Machine-learning estimates for known or invented materials (not calculations)

Crystal, Space group, System, Theory, Result
Al2Cu2Se3S, C2, -, ML-r2SCAN, largest phonon DOS gap 68 1/cm
AuNi4O, F-43m, (110) surface, ML-r2SCAN, mean in-plane tensile surface stress 1.53 N/m
Ir7La4P6, Im-3m, -, ML-r2SCAN, ρ_0 × λ 27.3 ×10⁻¹⁶ Ω m²
Pd6Ge2Te, P-62m, -, ML-r2SCAN, spectral width of the hyperbolic regime 0.000 eV